ML-r2SCAN meta-GGA gives a Sn3Tc/Al2O3 gate stack, with 2 O/nm² at the interface (remark: a learned potential made the glass; this method failed a lab check) an effective metal work function of 4.52 eV.
ML-DFT (PBEsol) gives the (11-22) surface plane of Hf5 Ti3 Zr1 (No. 193) a surface energy σ of 1.98 J/m2.
ML-r2SCAN meta-GGA gives Ca1 F4 K1 Na1 (No. 11) an effective mass of a hole (m*h) of 5.8 m_e.
ML-r2SCAN+rVV10 predicts that Ca1 N2 Sn1 (No. 33) has an estimated VBM–CBM gap of 1.79 eV.
ML-r2SCAN with HSE06's shift gives amorphous 49SiO2-43TeO2-8TiO2 (mol%) (remark: a learned potential made the glass; this method failed a lab check) an estimated Tauc optical gap of 3.84 eV.
ML-r2SCAN+rVV10 with HSE06 band edges gives a Pm-3n Nb3Te(111)/C2/m In2Si2O7(110) stack (remark: this method failed a lab check) a Schottky barrier height for electrons of 0.52 eV.
ML-r2SCAN meta-GGA predicts that Ca3Cu2Ga9 (Immm) has an estimated VBM–CBM gap of 0.00 eV.
ML-HSE06 + spin-orbit coupling gives AlxGa1−xAs (x = 0.4375)/ZnS1−xSex (x = 0.8125), strained to GaAs (001) (remark: this method failed a lab check) a hole barrier from Al0.4375Ga0.5625As into ZnS0.1875Se0.8125 of 0.78 eV.